# Surrogate-model predictions for known or invented materials

We ran ML-RPBE on Ni3As(110) (I-43d) and found that its RPBE adsorption energy of CO is -1.58 eV.
We ran ML-r2SCAN on the (112) surface of ZrMnNiAl5 (I4mm) and found that its OH adsorption energy (r2SCAN) is -1.51 eV.
We ran ML-RPBE on La2Lu8B2AuN5(110) (P42/n) and found that its Ead of O using RPBE is -2.59 eV.
When NpMgTl2Se4(111) (P2/m) is calculated with an ML model of the study of adsorption in HSE06+D4 (starting from r2SCAN+rVV10's structures), the energy of adsorption of oxygen from D4-corrected HSE06 is 0.92 eV.
When W2VB4(112) (Immm) is calculated with an ML model of the study of adsorption in HSE06 (starting from r2SCAN+rVV10's structures), the HSE06 adsorption energy of H is -0.40 eV.
We ran ML-r2SCAN on Sn8AuNi(100) (C222) and found that its OH adsorption energy (r2SCAN) is -0.04 eV.
When Bi3Sn2Te(20-1) (Cm) is calculated with ML-BEEF-vdW, on RPBE's structures, the OOH adsorption energy (BEEF-vdW) is 3.61 eV.
When Zn8Fe4Hf(001) (I4/mmm) is calculated with ML-r2SCAN, the CO adsorption energy (r2SCAN) is -1.75 eV.
When the (001) surface of Ru9Ti (Cmmm) is calculated with ML-RPBE, the Ead of C using RPBE is 1.24 eV.
When AlMn3(10-12) (P63/mmc) is calculated with an ML model of the study of adsorption in HSE06+D4 (starting from r2SCAN's structures), the CO adsorption energy (HSE06+D4) is -1.96 eV.
When NiB(112) (I41/amd) is calculated with an ML model of the study of adsorption in HSE06+D4 (starting from r2SCAN's structures), the energy of adsorption of hydrogen from D4-corrected HSE06 is -0.50 eV.
When NiZrGe2(110) (Pbam) is calculated with ML-RPBE, the Ead of H using RPBE is -0.31 eV.
When the (112) surface of Dy2Pd2Ag (Immm) is calculated with an ML model of the study of adsorption in HSE06 (starting from r2SCAN's structures), the HSE06 adsorption energy of O is -1.75 eV.
We ran ML-r2SCAN on Nb4P3N(10-10) (P-31m) and found that its ΔE_F* (r2SCAN) is -1.80 eV.
We ran ML-r2SCAN on ZnGeP2(001) (I-42d) and found that its ΔE_H* (r2SCAN) is -0.36 eV.
We ran ML-r2SCAN on Sn2PdRuNb2(102) (I-42d) and found that its ΔE_H* (r2SCAN) is -0.93 eV.
When RhNi2La2(010) (Cmce) is calculated with ML-RPBE, the Ead of C using RPBE is 2.06 eV.
We ran ML-RPBE on Zn2Rh4NiTi(001) (P4/mmm) and found that its Ead of N using RPBE is -0.21 eV.
When Co3Sc2Si(130) (Cmmm) is calculated with ML-r2SCAN, the H2O adsorption energy (r2SCAN) is -1.04 eV.
When the (001) surface of ZrMnCo2As2 (I-42d) is calculated with ML-RPBE, the Ead of S using RPBE is -1.63 eV.
When ZrHf3N3(100) (I-43m) is calculated with ML-r2SCAN, the ΔE_F* (r2SCAN) is -2.76 eV.
We ran ML-r2SCAN on SnPt2(11-21) (P-62m) and found that its ΔE_O* (r2SCAN) is 1.21 eV.
We ran an ML model of the study of adsorption in HSE06+D4 (starting from r2SCAN's structures) on Zn4Ag3MgLa2(112) (P-4m2) and found that its energy of adsorption of oxygen from D4-corrected HSE06 is -2.00 eV.
We ran ML-r2SCAN on the (0001) surface of CoV4Se8 (P63/mmc) and found that its ΔE_H* (r2SCAN) is 0.01 eV.
We ran ML-r2SCAN on the (221) surface of LaMn3AlN4 (P4/mmm) and found that its COOH adsorption energy (r2SCAN) is -1.95 eV.
When ordered Al1.5Ga0.5O3(02-21) (R-3) is calculated with an ML model of the study of adsorption in HSE06+D4 (starting from r2SCAN's structures), the energy of adsorption of fluorine from D4-corrected HSE06 is 0.28 eV.
We ran an ML model of the study of adsorption in HSE06+D4 (starting from r2SCAN's structures) on W9Os2ZnV10(110) (Pmc21) and found that its energy of adsorption of oxygen from D4-corrected HSE06 is -2.55 eV.
When MnCaO3(0001) (R-3) is calculated with an ML model of the study of adsorption in HSE06+D4 (starting from r2SCAN's structures), the energy of adsorption of hydrogen from D4-corrected HSE06 is -0.44 eV.
We ran ML-RPBE on NiNbH3(010) (Cmcm) and found that its Ead of H using RPBE is 0.25 eV.
We ran ML-BEEF-vdW, on RPBE's structures on Cu2Y(311) (Fd-3m) and found that its CO adsorption energy (BEEF-vdW) is -1.81 eV.
When the (100) surface of Sc3MgAl2 (P4/mmm) is calculated with ML-RPBE, the Ead of N using RPBE is -2.67 eV.
We ran ML-RPBE on the (111) surface of Rh2ZrGa (P4/mmm) and found that its Ead of N using RPBE is -0.26 eV.